Zr3MoO9 [P1] / ML-r2SCAN / density 5.52 g/cm³
Ca3Bi2Ge3O12 [Ia-3d] / ML-r2SCAN / density 5.75 g/cm³